Approximate values: calculated results with some random noise added.

In approximate r2SCAN+rVV10 with HSE06 band edges, the valence offset (film less substrate) associated with a cubic CdSe(100)/GdInO₃(10-10) junction (remark: 4f levels left out) is 1.21 eV.
For reference, the approximate r²SCAN binding energy (positive if they attract) (v_O(+2) + v_O(+2) → v_O–v_O(+4)) for an oxygen divacancy (V_O–V_O) in C-type yttrium oxide is -0.90 eV.
The approximate HSE06 prediction for the binding energy (positive if they attract) (between neutral defects) of a complex of a nitrogen-site vacancy and a zirconium-on-aluminum substitution (V_N–Zr_Al) in aluminum nitride is about 2.5 eV.
In approximate r²SCAN, the metastable transition level above valence band (+3/+2) associated with a complex of a carbon-on-oxygen substitution and a carbon-on-oxygen substitution (C_O–C_O) in α-alumina (R-3c) (remark: a level of C_O–C_O may be missing) is -0.02 eV.
